Estimates, from a fitted model

# ML-estimated enthalpy of formation [eV/atom]; ML-estimated melting temperature [K]; ML-estimated volume per atom [Å^3]; ML-estimated Debye temperature [kelvin]
In7S10 | -0.74 1317 23 240
Zn<sub>2</sub>CoSn<sub>2</sub>As<sub>5</sub> | -0.23 931 22 274
Ca<sub>2</sub>SO<sub>3</sub> | -2.67 1556 14.4 452
Na<sub>2</sub>SnF<sub>6</sub> | -2.92 980 14.2 306
Na2H2SO5 | -1.72 733 11.4 386
VW<sub>2</sub>O<sub>8</sub> | -2.24 1494 15.3 320
EuNa<sub>2</sub>Zn<sub>3</sub>Se<sub>5</sub> | -1.24 1292 24 216
Na<sub>3</sub>Al<sub>8</sub>La<sub>9</sub>O<sub>27</sub> | -3.53 1992 11.7 535
KClO<sub>2</sub>F<sub>2</sub> | -1.07 381 17.0 206
Bi7Sb3O18 | -1.41 1383 14.4 299
Cu2O5W | -1.50 1385 12.7 328
Gd<sub>2</sub>AuCl<sub>3</sub>O<sub>3</sub> | -2.36 1250 18.7 240
Re<sub>8</sub>N | -0.04 2883 13.6 394
GaH<sub>3</sub> | 0.17 233 13.2 257
Tl<sub>2</sub>WI<sub>6</sub> | -0.42 728 37 93.7
Sc<sub>3</sub>V<sub>4</sub>Co<sub>4</sub>I<sub>3</sub>O<sub>17</sub> | -2.29 1508 15.0 339
KCuS | -0.88 1050 23 262
Nb<sub>2</sub>S<sub>5</sub> (P6<sub>3</sub>/mmc) | -0.98 1281 21 276
NbNi<sub>2</sub> | -0.23 1704 13.1 402
NaCaF<sub>3</sub> | -3.72 1274 13.8 465
Ba<sub>6</sub>Ag<sub>2</sub>Sn<sub>2</sub>O<sub>3</sub> | -1.58 1358 30 197
Ca<sub>3</sub>Bi | -0.68 1530 33 224
FeBrO | -1.25 1016 18.4 234
CsCoTeH<sub>3</sub>O<sub>6</sub> | -1.33 876 13.1 272